Estimated by a model fitted to DFT

- InGaZnO4 [P2/m], Ge_In-F_i pair, an ordered alloy: estimated HSE06 binding energy (attraction positive) for Ge_In(+1) + F_i(-1) → Ge_In–F_i(0) 0.38 eV
- GaP [F-43m], 0 state of substitutional C on the P sublattice diffusing with a P vacancy, zinc-blende: ML-predicted r2SCAN rate-limiting migration barrier 2.67 eV
- zinc-blende GaAs [F-43m], one Ni atom in an interstitial position paired with Re substituting for Ga at nearest-neighbour distance: ML-predicted HSE06 energy released by the reaction Re_Ga(0) + Ni_i(0) → Re_Ga–Ni_i(0) 0.35 eV
- Al2O3 [R-3c], interstitial Bi carrying total charge +5, corundum: ML-predicted HSE06 migration energy 4.64 eV